formula & method & remark & elastic modulus [GPa] \\
\hline
amorphous In–Ge–Si–Te (18 at.% In, 48 at.% Ge, 21 at.% Si and 13 at.% Te) & ML-r2SCAN+rVV10 & a learned potential made the glass & 64 \\
Mo–Ta–Si glass (64 at.% Mo, 32 at.% Ta and 4 at.% Si) & ML-r2SCAN & a learned potential made the glass; the modulus is about 15% above a fully relaxed glass's & 165 \\